README: all listed values are machine-learned estimates of what the stated method would give and should not be cited as calculations or measurements. Some random noise has been added.

Modelling a complex of Sb replacing In and Bi replacing In in InP with ML-HSE06 hybrid DFT, one finds that the Eb (neutral defects, positive = bound) is 0.32 eV.
For the incremental interstitial binding energy for the Na_i defect bound to a monovacancy with four Se substituted in its first shell in Ge (germanium) (remark: all defects neutral), the ML-HSE06 hybrid DFT value is about 2.2 eV.
For the binding energy (positive if they attract) (between neutral defects) of Bi on Al's site next to Ca on Al's site in B3 AlAs, ML-HSE06 hybrid DFT yields 1.8 eV.
Applied to the (Sb(S)–Ca(Zn)) defect complex in zinc blende ZnS, ML-HSE06 hybrid DFT gives the complex binding energy for neutral pair from neutral constituents (> 0 is attractive) as -0.09 eV.
In the case of an overlayer of W (110) on LaAlO3 (11-20) with a sheet density of 9.9e14 boron atoms per cm² at the buried interface (remark: this method failed a lab check: a work of adhesion's change between two substrates), the relaxed work of adhesion from ML-r2SCAN+rVV10 is 2.10 J m-2.
For reference, the ML-HSE06 hybrid DFT association energy (neutral defects, positive = bound) for the palladium–oxygen complex (Pd(i)–O(i)) in wurtzite AlN (P6_3mc) is about 3.56 eV.
Here the impurity-modified work of separation for Pd (111) on Ta2O5 (100) with fluorine at 13.1 atoms per nm² trapped beneath the film (remark: not checked against measurements) is given by ML-r2SCAN meta-GGA as about 0.7 J m-2.
We consider C on Te's site next to interstitial Cu in ZnTe (F-43m), for which the ML-HSE06 hybrid DFT binding energy E_b for neutral pair from neutral constituents (> 0 is attractive) is about 1.97 eV.
For a film of Ti (0001) on TiB (210) with boron at an areal density of 2.6 nm^-2 at the interface (remark: this method has passed no lab check, and failed one on pairs that react), the relaxed work of separation (impurity left on the energetically preferred surface) at the ML-r2SCAN+rVV10 level of theory is 4.96 J m-2.
The best-site segregation energy obtained with ML-r2SCAN meta-GGA for a substitutional bismuth atom at an interface site in the amorphous TixZr1−xO2 (x = 0.8)/Ge (100) stack (remark: an idealized interface; a learned potential made the glass) is -0.16 eV.
For the segregation energy (dopant energy at the best interface site minus that inside the semiconductor) for an extra niobium atom between lattice sites at the interface that SiGe (110) forms with Mo (remark: an idealized interface), the ML-r2SCAN meta-GGA value is -3.16 eV.
The ML-r2SCAN meta-GGA data give the relaxed work of separation (cost per unit area of detaching the film, with the impurity on the more favourable face) for the interface between Cu (111) and SrF2 (110) containing 11.7 atoms of zirconium per square nanometre (remark: not checked against measurements) as 1.1 J m-2.
ML-HSE06 hybrid DFT predicts the complex binding energy (neutral defects, > 0 is attractive) for Li on Ge's site next to Mn on Ge's site in zinc-blende SiGe (F-43m, an ordered alloy) to be 0.6 eV.
Entry for Au$_{La}$–Mo$_{i}$ in A-La$_{2}$O$_{3}$: ML-HSE06 hybrid DFT binding energy of the complex (positive = bound) for neutral pair from neutral constituents = 5.62 eV.
